In place of calculations or measurements, all entries below give a machine-learned model's estimate of what the named method would yield. Some random noise has been added.

Question: For the amorphous Zr0.8Sc0.2O1.9/Ge(001) heterointerface hosting an interstitial Ag atom (remark: an idealized interface; a learned potential made the glass), what is the interfacial segregation energy (energy at the preferred interface site, taking the semiconductor interior as zero) in estimated r2SCAN? Answer: about -1.7 eV.
Density functional theory with estimated r2SCAN+rVV10 puts the work of separation (relaxed, with the impurity staying on whichever surface gives the lower energy) for Ru(0001) on rock salt-type ZrC(110) with H at an areal density of 10.4 nm^-2 between them (remark: this method has passed no lab check, and failed one on pairs that react) at about 2.8 J/m².
Applied to NiAl(110) in contact with β-YF3-type YF3(010) across an interface containing 0.19 ML of C (remark: not checked against measurements), estimated r2SCAN gives the relaxed separation work (lower of the values for leaving the impurity on the film or on the substrate) as 0.6 J/m².
The predicted impurity-modified work of separation for Sc(0001) in contact with sinoite-type Si2N2O(110) across an interface containing Zr impurities at 7.9e14 cm⁻² (remark: this method failed its lab check), using estimated r2SCAN+rVV10, is 2.6 J/m2.
